{"formula": "(0001) SnAgPr surface", "sg": "P6_3mc, #186", "xc": "ML-r2SCAN", "surface formation energy [J m⁻²]": 1.2}
{"formula": "amorphous 49.3In2O3·31.3SnO2·10.4HfO2·9SiO2", "xc": "ML-r2SCAN+rVV10", "remark": "a learned potential made the glass", "Young's modulus E [GPa]": 112}